Learned estimates of DFT results for possibly hypothetical materials (not first-principles results).

Ga0.87Mg0.13O1.435 glass
functional: ML-hybrid DFT (HSE06)
remark: a learned potential made the glass
predicted gap with tail states: 4.11 eV